Estimated by a model fitted to DFT

{"compound": "Ho2O3 (110) covered by FeRh (100)", "method": "estimated r2SCAN+rVV10", "remark": "this method failed a lab check: work of separation", "ideal work of separation [J/m²]": 2.1}
{"compound": "VTc (111) covered by Ti5Si3 (10-11)", "method": "estimated r2SCAN+rVV10", "ideal work of separation [J/m²]": 4.8}
{"compound": "Pm-3m HoHg(100) on C2/m TaSb2(10-1)", "method": "estimated r2SCAN+rVV10", "ideal work of separation [J/m²]": 2.4}
{"compound": "I4/mmm Pa(110) on P6/mmm ScB2(10-11)", "method": "estimated r2SCAN+rVV10", "ideal work of separation [J/m²]": 3.5}
{"compound": "V3Sn (100) covered by LaH2 (111)", "method": "estimated r2SCAN+rVV10", "ideal work of separation [J/m²]": 2.1}
{"compound": "P21/m ZrSe3(101) on Cmc21 Bi2SiO5(100)", "method": "estimated r2SCAN+rVV10", "ideal work of separation [J/m²]": 0.6}
{"compound": "InN (10-10) covered by Hf3Si2 (100)", "method": "estimated r2SCAN+rVV10", "remark": "this method failed a lab check: work of separation", "ideal work of separation [J/m²]": 3.2}
{"compound": "Zr5Ge3 (10-10) covered by FeAl6 (001)", "method": "estimated r2SCAN+rVV10", "ideal work of separation [J/m²]": 3.4}
{"compound": "P4mm BaTiO3(210) on P63/mmc SrAgP(10-10)", "method": "estimated r2SCAN+rVV10", "ideal work of separation [J/m²]": 1}
{"compound": "MgPdF6 (0001) covered by WN (0001)", "method": "estimated r2SCAN+rVV10", "remark": "this method failed a lab check: work of separation", "ideal work of separation [J/m²]": 4.7}
{"compound": "rock salt-type KCl (110) with an Al (111) overlayer", "method": "estimated r2SCAN+rVV10", "remark": "this method failed a lab check: a work of adhesion's change between two substrates", "ideal work of separation [J/m²]": 0.4}
{"compound": "I4/mmm Mn2Au(001) on I4/m Ta4N5(001)", "method": "estimated r2SCAN+rVV10", "ideal work of separation [J/m²]": 2.9}
{"compound": "LaFeO3 (110) covered by Al4C3 (0001)", "method": "estimated r2SCAN+rVV10", "ideal work of separation [J/m²]": 1.4}
{"compound": "Th (110) covered by Sc2C (0001)", "method": "estimated r2SCAN+rVV10", "ideal work of separation [J/m²]": 1.9}
{"compound": "Si2N2O (110) covered by Co2Si (100)", "method": "estimated r2SCAN+rVV10", "remark": "this method failed a lab check: work of separation", "ideal work of separation [J/m²]": 2.7}
{"compound": "Ag3Sn (001) covered by V5Si3 (100)", "method": "estimated r2SCAN+rVV10", "ideal work of separation [J/m²]": 2.7}
{"compound": "Li3P (10-10) covered by bcc W (110)", "method": "estimated r2SCAN+rVV10", "remark": "this method failed a lab check: work of separation", "ideal work of separation [J/m²]": 1.8}
{"compound": "La10Si8O3 (10-10) covered by TiH2 (112)", "method": "estimated r2SCAN+rVV10", "ideal work of separation [J/m²]": 2}
{"compound": "Fm-3m PbS(110) on R-3m RbLuO2(0001)", "method": "estimated r2SCAN+rVV10", "ideal work of separation [J/m²]": 0.4}
{"compound": "Al4C3 (0001) covered by Sn (100)", "method": "estimated r2SCAN+rVV10", "remark": "this method failed a lab check: work of separation", "ideal work of separation [J/m²]": 0.7}
{"compound": "MoSi2 (110) covered by Co2MnAl (110)", "method": "estimated r2SCAN+rVV10", "ideal work of separation [J/m²]": 4}
{"compound": "P-6m2 WN(10-10) on F-43m InAs(100)", "method": "estimated r2SCAN+rVV10", "remark": "this method failed a lab check: work of separation", "ideal work of separation [J/m²]": 0.6}
{"compound": "GdScO3 (001) covered by Sr2TiO4 (001)", "method": "estimated r2SCAN+rVV10", "ideal work of separation [J/m²]": 1.1}
{"compound": "PrCuS2 (001) covered by BiI3 (0001)", "method": "estimated r2SCAN+rVV10", "ideal work of separation [J/m²]": 0.3}
{"compound": "WSe2 (0001) covered by NbPd3 (112)", "method": "estimated r2SCAN+rVV10", "remark": "this method failed a lab check: work of separation", "ideal work of separation [J/m²]": 1.1}
{"compound": "BaZnOS (010) covered by Cr5B3 (112)", "method": "estimated r2SCAN+rVV10", "remark": "this method failed a lab check: work of separation", "ideal work of separation [J/m²]": 1.8}
{"compound": "NdB6 (111) covered by LaPd3 (111)", "method": "estimated r2SCAN+rVV10", "ideal work of separation [J/m²]": 2.7}
{"compound": "PdHg (111) covered by Sb (0001)", "method": "estimated r2SCAN+rVV10", "ideal work of separation [J/m²]": 1.3}
{"compound": "cubic HfO2 (110) covered by Ru5Si3 (110)", "method": "estimated r2SCAN+rVV10", "remark": "this method failed a lab check: work of separation", "ideal work of separation [J/m²]": 1.7}
{"compound": "Fddd TiSi2(001) on Pnma SrCaSi(001)", "method": "estimated r2SCAN+rVV10", "remark": "this method failed a lab check: work of separation", "ideal work of separation [J/m²]": 1.6}
{"compound": "Cu3Sn (001) covered by ThGe (100)", "method": "estimated r2SCAN+rVV10", "ideal work of separation [J/m²]": 1.9}
{"compound": "GaSb (110) covered by KAuO2 (010)", "method": "estimated r2SCAN+rVV10", "ideal work of separation [J/m²]": 0.2}